Estimated by a model fitted to DFT

cubic germanium(111) grown on orthorhombic barium zinc oxysulfide (011) / ML-r2SCAN+rVV10 / W_sep: 0.99 J/m2
Imm2 Cu2GeTe3(121) on I4/mcm Hf2Ge(112) / ML-r2SCAN+rVV10 / W_sep: 2.64 J/m2
413 MAX phase AlTi₄N₃(0001) grown on hexagonal boron nitride (0001) / ML-r2SCAN+rVV10 (remark: this method failed a lab check: work of separation) / W_sep: 0.93 J/m2
C2/m CuAl(11-2) on Im-3m Cr(100) / ML-r2SCAN+rVV10 / W_sep: 2.8 J/m2
antifluorite magnesium silicide (110) grown on cubic barium selenide (100) / ML-r2SCAN+rVV10 / W_sep: 0.48 J/m2
Pnnm PtGe2(010) on Fm-3m MgS(100) / ML-r2SCAN+rVV10 (remark: this method failed a lab check: work of separation) / W_sep: 0.49 J/m2
gold(111) on top of Ti-terminated titanium tin carbide (0001) / ML-r2SCAN+rVV10 (remark: this method has passed no lab check, and failed one on pairs that react) / W_sep: 3.89 J/m2
orthorhombic platinum digermanide (010) grown on hexagonal cadmium sulfide (101̄0) / ML-r2SCAN+rVV10 (remark: this method failed a lab check: work of separation) / W_sep: 0.78 J/m2
Im-3m Mo(100) on I-42d AgGaS2(110) / ML-r2SCAN+rVV10 (remark: this method failed a lab check: work of separation) / W_sep: 2.89 J/m2
cubic TiRu(110) grown on bcc vanadium(100) / ML-r2SCAN+rVV10 / W_sep: 4.4 J/m2
tetragonal tungsten monoboride (001) grown on cubic Mo₃Ge(100) / ML-r2SCAN+rVV10 / W_sep: 4.06 J/m2
monoclinic Ta₂Se₃(101̄) grown on orthorhombic calcium orthostannate (101) / ML-r2SCAN+rVV10 (remark: this method failed a lab check: work of separation) / W_sep: 1.01 J/m2